{"formula": "amorphous Hf0.6Te0.4O2 on GaN", "xc": "ML-r²SCAN with hybrid band edges", "remark": "a learned potential made the glass; this method failed a lab check", "conduction band offset (Hf0.6Te0.4O2 minus GaN) [eV]": 1.23}
{"formula": "non-crystalline Fe62Co20B18 (at.%)", "xc": "ML-r2SCAN meta-GGA", "remark": "a learned potential made the glass", "ΔEf [eV atom⁻¹]": 0.03}
{"formula": "LaYO3/PbZrO3 heterojunction, strained to BiIn0.5Y0.5O3 (001)", "xc": "an ML model of a dielectric-dependent hybrid with spin–orbit coupling", "remark": "this method failed a lab check", "Ev(LaYO3) - Ev(PbZrO3) [eV]": -0.76}
{"formula": "a-Ta0.8Nb0.2O1.52P0.65 deposited on 1L WS2", "xc": "ML-r²SCAN with hybrid band edges", "remark": "a learned potential made the glass; this method failed a lab check", "conduction band offset (Ta0.8Nb0.2O1.52P0.65 minus WS2) [eV]": 0.46}